Machine-learning estimates, not calculations

4H-SiC, substitutional Zr on the Si sublattice diffusing with a Si vacancy in the 0 charge state | estimated r2SCAN | kinetic barrier to long-range diffusion: 5.34 eV
alpha-quartz SiO2 (P3221), complex of a Cd atom occupying a Si site and Ge in place of one Si atom | estimated HSE06 | binding energy (positive if they attract) (Fermi level at the valence band's top): 0.21 eV
wurtzite AlN, interstitial Fe atom paired with the Ca_Al substitutional defect at nearest-neighbour distance | ML-estimated HSE06 (remark: shallow levels aren't counted) | 0/-1 charge-state transition energy above the VBM: 4.02 eV
wurtzite GaN (P63mc), complex of a Hf_Ga substitution and Ni substituting for Ga | ML-HSE06 | pair binding energy at total charge +1: 0.03 eV